| Crystal | Symmetry | Functional | Remark | Result |
|---|---|---|---|---|
| TlAsSeO6 | P312, no. 149 | ML-r²SCAN | - | formation energy with spin-orbit coupling -0.89 eV/atom |
| K3PaSi2O8 | P-3m1, no. 164 | ML-r2SCAN shifted to the HSE06 gap | - | refractive index at 589 nm (along c) 1.72 |
| Na12Li6Al4In2C9 | Pmmm | ML-r²SCAN | - | reflectance (650 nm) 38.4 % |
| B19 Ti2NiCu | Pmm2, no. 25 | ML-r2SCAN+rVV10 | - | permittivity at 633 nm (ε2) 18.4 |
| NbCuIn | I4mm, no. 107 | ML-r²SCAN | - | lowest plasmon 14.7 eV |
| Mg5Pd3 | Cmmm | ML-r²SCAN | - | Young's modulus 83 GPa |
| amorphous NbInGeSe (atomic ratio Nb:In:Ge:Se = 24:7:15:54) | - | ML-r2SCAN+rVV10 | a learned potential made the glass | mean coordination 4.3 |
| Ba3SnAs3Se2 | R-3m, no. 166 | ML-r²SCAN | - | mean sound speed 2.24 km/s |
| ZrV2C | R3, no. 146 | ML-r²SCAN | - | formation energy with spin-orbit coupling -0.38 eV/atom |
| AlTe4XeO9F7 | P3, no. 143 | ML-r2SCAN + spin-orbit coupling | - | conduction spin splitting coefficient α 0.1596 eV Å |
| AgSn3Se4 | I4/mmm, no. 139 | ML-r2SCAN+rVV10 | - | interband ε2 (0.5 eV) 28.2 |
| Sr3BiO6 | R-3, no. 148 | ML-r²SCAN | - | highest plasma frequency 0.87 eV |